According to ML-r2SCAN+rVV10 with HSE06 band edges, Fm-3m Mg2Si(111) on Pm-3m Mg3NF3(100) has a VBO (film − the substrate) of 3.3 eV. According to ML-r2SCAN+rVV10 with HSE06 band edges, boron arsenide (110) on top of cubic rubidium tantalate (110), fit 3 has a VBO (film − the substrate) of 3.3 eV. According to ML-r2SCAN+rVV10 with HSE06 band edges, lutetium tantalate (010) on top of copper tantalum sulfide (100) has a VBO (film − the substrate) of -3.2 eV. At the ML-r2SCAN+rVV10 with HSE06 band edges level, R-3 SbI3(0001) on P-4m2 HgCdTe2(001) [zincblende (100)] shows a VBO (film − the substrate) of -1.3 eV. At the ML-r2SCAN+rVV10 with HSE06 band edges level, calcium hexafluoroplatinate (011̄2) on top of CaGeN₂(110) shows a VBO (film − the substrate) of -2.7 eV. According to ML-r2SCAN+rVV10 with HSE06 band edges, AgScO₂(011̄2) on top of magnesium heptaboride (011) has a VBO (film − the substrate) of -1.6 eV. According to ML-r2SCAN+rVV10 with HSE06 band edges, gallium selenide (0001) [P6₃/mmc] on top of aluminum arsenate (0001) has a VBO (film − the substrate) of 3.3 eV. According to ML-r2SCAN+rVV10 with HSE06 band edges, hexagonal cadmium sulfide (112̄0) on top of InGaSb₂(112) [zincblende (110)] has a VBO (film − the substrate) of -1.8 eV. According to ML-r2SCAN+rVV10 with HSE06 band edges, P21/c LaVO4(010) on Cmc21 Si2N2O(010) has a VBO (film − the substrate) of -1.8 eV. According to ML-r2SCAN+rVV10 with HSE06 band edges, praseodymium oxybromide (001) on top of hexagonal molybdenum ditelluride (0001) (remark: 4f levels left out) has a VBO (film − the substrate) of -2.7 eV. At the ML-r2SCAN+rVV10 with HSE06 band edges level, Pm-3m Ca3PN(100) on P4/nmm BiOI(001) shows a VBO (film − the substrate) of 2.5 eV. At the ML-r2SCAN+rVV10 with HSE06 band edges level, Fm-3m Mg2Ge(111) on Fm-3m CaTe(100) shows a VBO (film − the substrate) of 1.4 eV. At the ML-r2SCAN+rVV10 with HSE06 band edges level, P63/mmc BaAgSb(10-10) on P42/mnm SnO2(100), fit 3 shows a VBO (film − the substrate) of 3.8 eV. According to ML-r2SCAN+rVV10 with HSE06 band edges, P63/mmc InGaO3(11-20) on P21/c Ba2Bi2O5(100) has a VBO (film − the substrate) of -1.4 eV. According to ML-r2SCAN+rVV10 with HSE06 band edges, Fd-3m Si(100) on Pnma YCuS2(100) has a VBO (film − the substrate) of 1.3 eV. According to ML-r2SCAN+rVV10 with HSE06 band edges, Sr₃SiO(100) on top of Ge₂ON₂(110) has a VBO (film − the substrate) of 3.4 eV. At the ML-r2SCAN+rVV10 with HSE06 band edges level, ruthenium diarsenide (001) on top of magnesium bromide (0001) shows a VBO (film − the substrate) of 3.5 eV. At the ML-r2SCAN+rVV10 with HSE06 band edges level, I-42d AgInS2(110) on P-4m2 Si3Ge(112) [diamond structure (110)] shows a VBO (film − the substrate) of -1.1 eV. According to ML-r2SCAN+rVV10 with HSE06 band edges, C2/m BiSe2(10-1) on I41/amd HfSiO4(100) has a VBO (film − the substrate) of 3.4 eV. According to ML-r2SCAN+rVV10 with HSE06 band edges, P21/c SrNb2O6(101) on F-43m CdTe(100) has a VBO (film − the substrate) of -3.3 eV. According to ML-r2SCAN+rVV10 with HSE06 band edges, Na₄OI₂(001) on top of hexagonal molybdenum ditelluride (0001) has a VBO (film − the substrate) of -0.5 eV. At the ML-r2SCAN+rVV10 with HSE06 band edges level, P41212 SiO2(001) on Pm-3m KMgH3(100) shows a VBO (film − the substrate) of -3.5 eV. According to ML-r2SCAN+rVV10 with HSE06 band edges, germanium monosulfide (001) on top of cubic barium metasilicate (110) has a VBO (film − the substrate) of 2.2 eV. At the ML-r2SCAN+rVV10 with HSE06 band edges level, tellurium dioxide (101) on top of zinc diphosphide (001) shows a VBO (film − the substrate) of -1.8 eV.